Values estimated by a neural network for known or invented materials (not simulated directly)

With ML-r2SCAN+rVV10, we obtain for amorphous TaAsTeS (atomic ratio Ta:As:Te:S = 28:36:29:7) (remark: a learned potential made the glass) a mass density (ρ) of 7.4 g/cm³.

Calculations on amorphous P–La–Al–O (19.6 at.% P, 10.6 at.% La, 1.9 at.% Al and 67.8 at.% O) with ML-r2SCAN+rVV10 (remark: a learned potential made the glass) yield a mass density (ρ) of 3.9 g/cm³.

With ML-r2SCAN+rVV10, we obtain for amorphous Si76Ta24 oxynitride with 38% N (remark: a learned potential made the glass) a mass density (ρ) of 4.3 g/cm³.

With ML-r2SCAN+rVV10, we obtain for amorphous Si–Zr–B–O–N (27.4 at.% Si, 5.5 at.% Zr, 1.4 at.% B, 61.8 at.% O and 3.9 at.% N) (remark: a learned potential made the glass) a mass density (ρ) of 2.7 g/cm³.

Calculations on amorphous CuTaSiN (atomic ratio Cu:Ta:Si:N = 21:5:57:17) with ML-DFT (r2SCAN) (remark: a learned potential made the glass) yield a mass density (ρ) of 4.9 g/cm³.

Calculations on amorphous SiAsSbSe (atomic ratio Si:As:Sb:Se = 20:11:13:56) with ML-r2SCAN+rVV10 (remark: a learned potential made the glass) yield a mass density (ρ) of 4.0 g/cm³.

With ML-r2SCAN+rVV10, we obtain for amorphous La–Si–Hf–O–N (23.6 at.% La, 9.1 at.% Si, 8.7 at.% Hf, 33.4 at.% O and 25.2 at.% N) (remark: a learned potential made the glass) a mass density (ρ) of 6.4 g/cm³.

Calculations on amorphous GaZnTeS (atomic ratio Ga:Zn:Te:S = 21:14:51:14) with ML-r2SCAN+rVV10 (remark: a learned potential made the glass) yield a mass density (ρ) of 5.1 g/cm³.

Calculations on amorphous Si–Sc–La–O (16.2 at.% Si, 12.9 at.% Sc, 7.7 at.% La and 63.2 at.% O) with ML-r2SCAN+rVV10 (remark: a learned potential made the glass) yield a mass density (ρ) of 3.9 g/cm³.

Calculations on amorphous Mg41In32Na27 oxynitride with 80% N with ML-r2SCAN+rVV10 (remark: a learned potential made the glass) yield a mass density (ρ) of 4.3 g/cm³.

With ML-DFT (r2SCAN), we obtain for amorphous Ni69Ti19Mg12 (remark: a learned potential made the glass) a mass density (ρ) of 7.1 g/cm³.

Calculations on WMoSiB glass (atomic ratio W:Mo:Si:B = 80:5:5:10) with ML-DFT (r2SCAN) (remark: a learned potential made the glass) yield a mass density (ρ) of 16.6 g/cm³.

Calculations on amorphous SbTeSeS (atomic ratio Sb:Te:Se:S = 22:27:43:8) with ML-r2SCAN+rVV10 (remark: a learned potential made the glass) yield a mass density (ρ) of 5.1 g/cm³.

With ML-r2SCAN+rVV10, we obtain for amorphous Si–La–Nb–O (15 at.% Si, 11.6 at.% La, 7.5 at.% Nb and 66 at.% O) (remark: a learned potential made the glass) a mass density (ρ) of 4.4 g/cm³.

Calculations on FeLaP glass (atomic ratio Fe:La:P = 42:23:35) with ML-DFT (r2SCAN) (remark: a learned potential made the glass) yield a mass density (ρ) of 6.1 g/cm³.

Calculations on amorphous Co67Li19Nb14 with ML-DFT (r2SCAN) (remark: a learned potential made the glass) yield a mass density (ρ) of 7.2 g/cm³.